Within ML-r2SCAN, a (110) slab of Ba2BiNbO6 [#88] is found to have a valence band maximum below the vacuum level of 4.20 eV.
Within ML-r2SCAN, Zr2MgGa2 [#12] is found to have an unscreened plasma frequency of 2.59 eV.
Within ML-r2SCAN, an isolated Ni impurity in gold (Au) [#225] is found to have a heat of solution with respect to the pure elemental solute of 0.54 eV.
Al0.7Sn0.3O1.2N0.3 on Ge was studied in ML-r²SCAN with hybrid band edges (remark: a learned potential made the glass; this method failed a lab check), where its conduction band offset (CBO, Al0.7Sn0.3O1.2N0.3 minus Ge) equals 0.82 eV.